According to ML-r²SCAN, a-Zr0.6Pb0.2Mg0.2O1.6 (remark: a learned potential made the glass) has a static k value of 21.9. At the ML-GGA-PBEsol level, CsRbLa6Te8 (space group P63/mmc) shows a shear modulus of 18.2 GPa. At the ML model of the study of adsorption in HSE06 (starting from r²SCAN's structures) level, the (131) surface of Sc4Ge3Se (space group Cmcm) shows a ΔE_N* (HSE06) of -0.79 eV. According to ML-r²SCAN with HSE06 band edges, LaTe on GaP(001) (remark: this method failed a lab check) has an n-type Schottky barrier height of 1.08 eV. At the ML model of a learned potential level, amorphous Sb98Ti2 oxynitride with 31% N shows a density ρ of 5.09 g/cm³. According to ML-r²SCAN+U, triclinic CuN7O2P2Te (space group No. 2) has a shear modulus of 29.8 GPa. At the ML-r²SCAN with HSE06 band edges level, InGaP2 (110) contacted by ScIn3 (remark: this method failed a lab check) shows an n-type Schottky barrier height of 0.68 eV. At the ML-r²SCAN+rVV10 level, Y4Pd3Ga (space group Pmm2) shows a shear modulus of 25.9 GPa. According to ML-r²SCAN, the HfO2/KSi interface (remark: a learned potential made the glass; this method failed a lab check) has a Φm,eff of 3.36 eV. According to ML-r²SCAN, tetragonal AlClO (space group No. 129) (remark: without LO-TO splitting) has an ω_max(Γ) of 794 cm^-1. According to ML-r²SCAN+rVV10, the R-3m RbHoS2 (10-14)/I-43d Cu15Si4 (110) interface (remark: this method failed a lab check) has an interfacial work of separation of 1.20 J m-2. According to ML-r²SCAN, Se solute in Ni at 800 K has a free energy change per solute atom on segregation from the bulk to grain boundaries of -0.88 eV. At the ML-r²SCAN level, CaSr2 (space group I4/mmm) shows a shear modulus of 6.9 GPa. According to ML-r²SCAN, AlAs (001) contacted by Pt3Pb has an interface energy E_int of -0.73 J m-2. According to ML-r²SCAN with HSE06 band edges, AlGaN2 (000-1) contacted by ErGa2 (remark: this method failed a lab check; 4f levels left out) has an n-type Schottky barrier height of 1.81 eV. According to ML-r²SCAN+rVV10, amorphous Si55Ba28Al13Ir4 oxide (remark: a learned potential made the glass) has a formation energy per atom of -3.11 eV atom⁻¹.